Estimates, from a fitted model

For each compound: ML-estimated E_g [electron-volts]; ML-estimated bulk modulus [GPa]; ML-estimated formation enthalpy [eV/atom]; ML-estimated linear thermal expansion coefficient [×10⁻⁶ K⁻¹]; ML-estimated Debye temperature [kelvin]
ZnFeAsO is 0.50 83 -0.9 13.5 305
Zn2Cr3BO8 is 3.03 204 -2.3 7.1 610
Cs3Sb9(WO8)4 is 3.29 85 -1.9 8.6 329
Be3Ga2Si6O18 is 8.19 173 -3.0 0.5 732
K3Nb2AsS11 is 2.06 19.7 -0.9 27.7 223
Sr0.94Ba0.06Ga2Te4 is 1.13 26.5 -0.9 17.3 175
RbGdMgZn4S7 is 3.22 51 -1.4 11.8 280
CaTm2FeO5 is 2.12 140 -3.2 10.2 399
Nb2B2TeO11 is 3.20 64 -2.3 8.4 436
Ba3AsN is 1.06 34.3 -1.0 13.6 167
dysprosium tungsten oxide Dy2W2O7 is 0.40 175 -2.9 7.2 411
BaZnGeS4 is 3.55 36.3 -1.3 12.6 254
BaAg2SnS3.92Se0.08 is 1.79 37.8 -0.9 14.2 190
Sr3Mn0.485Bi1.06N0.485O0.05 is 0.53 38.8 -0.8 18.0 203
Y7O5F11 is 7.78 123 -4.3 13.5 463
BaVH2CO5 is 2.55 52 -2.1 15.0 345
CaFCrS2 is 1.44 72 -2.1 13.5 385
aluminum indium phosphide Al0.64In0.36P is 2.35 80 -0.59 4.0 407
aluminum nickel sulfide Al2NiS4 is 1.55 52 -1.1 11.8 346
LiSiBi3Br2O6 is 3.26 52 -1.8 14.8 249
Cs2HgS2(H2O)2 is 2.95 15.6 -0.9 23.5 147
Cu0.97Ni0.03GeO3 is 3.51 46.0 -1.5 8.5 361
Pb0.87Ge0.13S is 1.09 37.9 -0.47 19.0 180
ScCuCa0.0125Cd0.0375O2 is 3.90 145 -2.6 5.5 445